Output of a DFT surrogate for materials that may not exist (not first-principles results)

Calculations on amorphous Hf48Ti28Y15Lu9 oxide with ML-r2SCAN+rVV10 (remark: a learned potential made the glass) yield a modulus of elasticity in tension of 134 GPa.
With ML-DFT (r2SCAN), we obtain for a-Ca<sub>0.65</sub>Ni<sub>0.18</sub>Zn<sub>0.17</sub> (remark: a learned potential made the glass; the modulus is about 15% above a fully relaxed glass's) a modulus of elasticity in tension of 23.8 GPa.
Calculations on amorphous Si53Al27B20 oxide with ML-r2SCAN+rVV10 (remark: a learned potential made the glass) yield a modulus of elasticity in tension of 65 GPa.
With ML-r2SCAN+rVV10, we obtain for melt-quenched amorphous S<sub>0.55</sub>Ge<sub>0.21</sub>Sb<sub>0.2</sub>Te<sub>0.04</sub> (remark: a learned potential made the glass) a modulus of elasticity in tension of 20.0 GPa.